Task: estimate the ML-DFT-HSE06 result for H29C19N5O3 (Pnma).
Answer: estimated VBM–CBM gap 3.95 eV

Q: What does ML-DFT-HSE06 give for Mg5 S4 Se1 (I4/m)?
A: The estimated VBM–CBM gap is 3.61 eV.

Task: estimate the ML-DFT-HSE06 result for B5 F11 (P2_1/c).
Answer: estimated VBM–CBM gap 7.11 eV

Task: estimate the ML-DFT-HSE06 result for Ca9 Fe4 O24 Ti3 Y2 (P-1).
Answer: estimated VBM–CBM gap 3.37 eV